Machine-learning estimates, not calculations

zircon, ZrSiO4, complex of copper substituting for zirconium and substitutional gallium on the silicon sublattice by ML-predicted HSE06 (remark: shallow levels aren't counted) => thermodynamic +1/0 level above the valence band 0.19 eV
low quartz (SiO2), nearest-neighbor pair of interstitial copper and a K_Si substitution by ML-estimated HSE06 (remark: shallow levels aren't counted) => transition level above valence band (0/-1) 2.64 eV
InGaZnO4 (P2/m), P_Ga-Re_In pair, an ordered alloy by ML-predicted HSE06 (remark: shallow levels aren't counted) => transition level above valence band (+3/+2) 2.3 eV
α-Al2O3, nearest-neighbor pair of an extra, interstitial oxygen atom and tin at an aluminum site by ML-estimated HSE06 (remark: shallow levels aren't counted) => +1/-1 charge-state transition energy above the VBM 3.59 eV